Neural-network predictions for known or invented materials (not calculations).

## TaTi15Nb2WSe12S8 (P-31m), (11-20) surface
ML-RPBE results
DFT (RPBE) adsorption energy for H*: -0.72 eV

## orthorhombic Al3CrTi8(010) slab (Cmmm, #65)
an ML model of the study of adsorption in HSE06+D4 (starting from r2SCAN's structures) results
E_ads of COOH (HSE06+D4): -3.19 eV

## Sm3Mn4Sn4 (C2), (20-1) surface
ML-RPBE results
DFT (RPBE) adsorption energy for O*: -1.42 eV

## tetragonal MoNSc2(100) slab (P4mm, #99)
ML-RPBE results
DFT (RPBE) adsorption energy for N*: -2.67 eV